Task: estimate the ML-r2SCAN result for LiGaTeS [No. 12].
Answer: G-modulus 14.9 GPa

Task: estimate the ML-r2SCAN result for CeGeO₂N [No. 33].
Answer: G-modulus 56 GPa

Q: What does ML-r2SCAN give for Hf2AuSb3 [P-4m2]?
A: The G-modulus is 41.6 GPa.

Q: What does ML-r2SCAN give for Ba₁₂Ca₁₂Ti₁₉As₈O₁₉ [No. 139]?
A: The G-modulus is 42.2 GPa.

Task: estimate the ML-r2SCAN+D4 result for Li₂SrO₂ [No. 119].
Answer: G-modulus 45.1 GPa

Task: estimate the ML-r2SCAN+rVV10 result for PdPt₃S₈ [No. 166].
Answer: G-modulus 25.4 GPa

Task: estimate the ML-r2SCAN+rVV10 result for LiMgB₁₃C [No. 2].
Answer: G-modulus 171 GPa

Task: estimate the ML-r2SCAN result for Sr2Pt5P2 [Pmm2].
Answer: G-modulus 44.8 GPa